non-crystalline Ca-P-Ni (16 at.% P and 10 at.% Ni, balance Ca) was studied in ML-r²SCAN (remark: a learned potential made the glass), where its formation energy E$_f$ equals -0.3 eV per atom.